Crystal & Symmetry & Functional & Effective mass (holes) [m0] \\
\hline
Fr2CoNp3O12 & R-3m & ML-r2SCAN & 12 \\
Na2NbTeI4Br4 & I4/m & ML-r2SCAN+rVV10 & 4 \\
Cu3In2Cr2VO10 & C2/c & ML-r2SCAN+U & 6 \\
Ca3K2I8 & C2/m & ML-r2SCAN+rVV10 & 4 \\
K4Pr2TeSe2S4 & P2 & ML-r2SCAN & 1.0 \\
CuCs2Cl4 & Cmce & ML-r2SCAN+rVV10 & 2.3 \\
Cr3O2F4 & P-1 & ML-r2SCAN+U & 9 \\
Co2Mg2LiBr2F7 & Amm2 & ML-r2SCAN+U & 4 \\
C6H6CdP4Cs4 & P-1 & ML-r2SCAN+rVV10 & 5 \\
BiMgBaF & P4/nmm & ML-r2SCAN+rVV10 & 0.5 \\
ZnMg2CaF8 & Cmmm & ML-r2SCAN & 6 \\
C12Br28O4W2Se4 & P-1 & ML-r2SCAN+rVV10 & 7 \\